According to ML-r2SCAN+rVV10, a PdBi2 contact to 1L MoSi2N4 has an unrelaxed work of separation W_sep of 0.31 J/m2.

At the ML-r2SCAN+rVV10 level, a neutral vacant Zn site (Va_Zn) in ZnAl2Te4 (zinc aluminum telluride) in I-4 (Zn-rich) shows a formation energy E_f of 2.54 eV.

According to ML-HSE06 + SOC, AlSb/In0.125Ga0.875As0.6875P0.3125 on GaAs(001) (remark: this method failed a lab check) has a barrier height for electrons going from AlSb to In0.125Ga0.875As0.6875P0.3125 of 0.07 eV.

According to ML-r2SCAN+U, a neutral vacant O site (Va_O) in BaHf2Na6O20Ti6 in R-3 (O-rich) has a formation energy E_f of 5.77 eV.

At the ML-r²SCAN level, Re5WZr3 in R-3 shows an enthalpy of formation of -0.36 eV atom⁻¹.

At the ML-r2SCAN and r2SCAN+rVV10 level, AgGaMg2Te4 in I-42m shows a static dielectric constant κ of 8.9.

According to ML-r²SCAN, the (021) surface of LaRhIn2 in Pbcm has an E_vac − EF of 3.58 eV.

According to ML-r2SCAN+rVV10 with HSE06 band edges, a vacant Zn site (Va_Zn) in Hg3S4Zn in I-42m (in the growth that favours it most) (remark: further charges may be stable) has an E_form (EF at midgap) of 1.47 eV.

At the ML-r²SCAN level, AsMoO9RhSn in Cmc2_1 shows an isotopically pure average lattice thermal conductivity at room temperature (r2SCAN, BTE) of 12.6 W/(m·K).

According to ML-r²SCAN, a (110)-oriented surface of Fe3Zn in Pm-3m has an E_vac − EF of 4.21 eV.

At the ML-r2SCAN+rVV10 level, amorphous B0.42Ti0.3Zr0.28O1.79 (remark: a learned potential made the glass) shows an E_form of -3.09 eV atom⁻¹.

According to ML-r2SCAN with HSE06 band edges, substitutional Ca on the Er site (Ca_Er) in Er5GaS9 in P-1 (remark: further charges may be stable; 4f levels left out) has a (0/-) acceptor level above the valence band of 0.41 eV.

According to ML-HSE06 + SOC, BiLi7O6 in R3 has a conduction-band effective mass of 0.70 m_e.

At the ML-r²SCAN level, Rb2Cr2O7 in C2/c shows an electronic dielectric constant of 2.75.

At the ML-r²SCAN level, amorphous SiO2/HfO2 with a mixed-oxide dipole layer (50% Sm, 50% Ra) (remark: a learned potential made the glass; this method failed a lab check; the HfO2 is largely crystalline) shows a ΔVth of -0.837 V.

According to ML-r²SCAN, Hf16Th2Nb3N21 in C2/m has an intrinsic resistivity at 300 K of 48 μΩ-cm.

According to ML-r2SCAN with hybrid band edges, amorphous Zr0.8Dy0.2O1.9 on 4H-SiC (remark: a learned potential made the glass; this method failed a lab check; 4f levels left out) has a conduction band offset (Zr0.8Dy0.2O1.9 relative to 4H-SiC) of 0.29 eV.

At the ML-r2SCAN and r2SCAN+rVV10 level, BaLa2Se4 in Pnma shows an electronic dielectric constant of 6.20.

According to ML-r²SCAN, amorphous SiO2/HfO2 with a mixed-oxide dipole layer (75% Sr, 25% V) (remark: a learned potential made the glass; this method failed a lab check; the HfO2 is largely crystalline) has a ΔVth of -0.917 V.

At the ML-r²SCAN level, the (100) surface of Nb2CoAl3 in P4332 shows an E_vac − EF of 4.19 eV.

According to ML-r²SCAN, AgAlPtRu in P6mm has an enthalpy of formation of -0.32 eV atom⁻¹.

According to an ML model of a dielectric-dependent hybrid + SOC, PbTiO3/KNbO3 on KTaO3(001) (remark: this method failed a lab check) has a barrier height for holes going from PbTiO3 to KNbO3 of 0.98 eV.

According to ML-r2SCAN+rVV10, two-layer YOBr (remark: this method failed a lab check) has a work of separation of 0.242 J/m2.

According to ML-r²SCAN, Cd3Mg6Se10Zn in P2_1/c has an electronic dielectric constant of 4.94.

At the ML-r²SCAN level, SrNdCuS3 in Pnma shows an enthalpy of formation of -1.93 eV atom⁻¹.

According to ML-r2SCAN+rVV10 with HSE06 band edges, a Ru(0001) contact to 1L Bi2Te3 (remark: this method failed a lab check) has a Schottky barrier height for electrons of -0.72 eV.

At the ML-r2SCAN+rVV10 level, Na3SSbSe3 in P-1 shows a shear modulus G of 9.2 GPa.

According to ML-r2SCAN+rVV10, amorphous Ga0.76Zr0.24O1.62 (remark: a learned potential made the glass) has an E_form of -2.43 eV atom⁻¹.

At the ML-r2SCAN+rVV10 with HSE06 band edges level, LuNbO4(110) grown on SrCuAs(10-12), fit 2 shows a barrier height for holes going from LuNbO4 to SrCuAs of -4.52 eV.

According to ML-r2SCAN+rVV10, In2Li2O3Te in Pbcn has a conduction-band effective mass of 0.266 m_e.

According to an ML model of a dielectric-dependent hybrid + SOC, β-Al1.5In0.5O3/β-Al0.75In0.5Ga0.75O3 on β-Al0.75In0.5Ga0.75O3(−201) (remark: this method failed a lab check) has a barrier height for holes going from β-Al1.5In0.5O3 to β-Al0.75In0.5Ga0.75O3 of -0.34 eV.

At the ML-r²SCAN level, CaN4Si2Zn in I-4 shows an enthalpy of formation of -1.10 eV atom⁻¹.